# Estimates from a network trained on simulations (not calculations)

We ran ML-DFT-r2SCAN on SrAg2Sn2 [C2/m] and found that its shear-wave speed c_s is 1.79 km s⁻¹.
We ran ML-DFT-r2SCAN on Sc₂Ta₂BeIn₂Ir₂ [P2₁/c] and found that its shear-wave speed c_s is 2.34 km s⁻¹.
When Ce2FeB4Rh [Pnma] is calculated with ML-DFT-r2SCAN, the shear-wave speed c_s is 3.49 km s⁻¹.
We ran ML-DFT-r2SCAN on ZrNbMo₆ [Amm2] and found that its shear-wave speed c_s is 3.07 km s⁻¹.
When Cu₅Ru₄Al [P4/mmm] is calculated with ML-DFT-r2SCAN, the shear-wave speed c_s is 2.82 km s⁻¹.
We ran ML-DFT-r2SCAN on La16MnCu3Pt2 [Cmmm] and found that its shear-wave speed c_s is 1.50 km s⁻¹.
We ran ML-r2SCAN+rVV10 on La(Br₂H₅)₂(SO₄)₂ [R3̄] and found that its shear-wave speed c_s is 1.53 km s⁻¹.
We ran ML-DFT-r2SCAN on Na₃TaPb₉O₁₉ [P1̄] and found that its shear-wave speed c_s is 1.98 km s⁻¹.
We ran ML-r2SCAN+rVV10 on ordered Sn₀.₅Ge₀.₅S [P2₁/m] and found that its shear-wave speed c_s is 2.20 km s⁻¹.
When Mn2BiTeO6 [Fm-3m] is calculated with ML-DFT-r2SCAN, the shear-wave speed c_s is 3.08 km s⁻¹.
When Ba₃AcO₃Cl₃ [Pnma] is calculated with ML-DFT-r2SCAN, the shear-wave speed c_s is 1.75 km s⁻¹.
We ran ML-DFT-r2SCAN on GaTi₃VSe₈ [R3m] and found that its shear-wave speed c_s is 2.55 km s⁻¹.
We ran ML-DFT-r2SCAN on NdCuTa₃ [I4mm] and found that its shear-wave speed c_s is 1.86 km s⁻¹.
When ThGe3 [Cmcm] is calculated with ML-DFT-r2SCAN, the shear-wave speed c_s is 2.64 km s⁻¹.
When La₃Mg₃Pd₂Pt [P6̄2m] is calculated with ML-DFT-r2SCAN, the shear-wave speed c_s is 1.78 km s⁻¹.
We ran ML-DFT-r2SCAN on BaPd₂Si₂ [C2/c] and found that its shear-wave speed c_s is 2.23 km s⁻¹.
We ran ML-DFT-r2SCAN on ScMo2 [P-3m1] and found that its shear-wave speed c_s is 2.79 km s⁻¹.
When BaLa(BO₃)₂ [R3̄] is calculated with ML-DFT-r2SCAN, the shear-wave speed c_s is 2.24 km s⁻¹.
When NiSnPdPt2O9 [P-31c] is calculated with ML-r2SCAN+U, the shear-wave speed c_s is 3.13 km s⁻¹.
We ran ML-r2SCAN+rVV10 on La₄N₂S₃ [C2/m] and found that its shear-wave speed c_s is 2.47 km s⁻¹.
When Ni₂PdZn₄ [I4/mmm] is calculated with ML-DFT-r2SCAN, the shear-wave speed c_s is 2.51 km s⁻¹.
When NdZnIn [P63/mmc] is calculated with ML-DFT-r2SCAN, the shear-wave speed c_s is 2.53 km s⁻¹.
When NaZr₂Se₃ [P6₃mc] is calculated with ML-DFT-r2SCAN, the shear-wave speed c_s is 2.63 km s⁻¹.
When La7Al3In14Sn14B5 [I4/mmm] is calculated with ML-DFT-r2SCAN, the shear-wave speed c_s is 2.15 km s⁻¹.